# Learned estimates of DFT results for real and hypothetical materials (not simulated directly)

At the ML-r²SCAN with HSE06 band edges level, a TaPt3/Ge(111) stack (remark: this method failed a lab check) shows an n-type SBH of 0.7 eV. At the ML-r²SCAN+rVV10 level, the (001) Ba4Sb2O surface (space group I4/mmm) (from the bulk band edges) shows an ionization energy of 3.5 eV. At the ML-r²SCAN+rVV10 with HSE06 band edges level, a fluorite-type HgF2(110)/cubic SiGe(110) stack shows a valence band offset ΔEv (positive if lower in SiGe) of -2.6 eV. At the ML-r2SCAN level, the (001) KAl5P4Te2 surface (space group I-4m2) shows an ionization energy of 1.7 eV.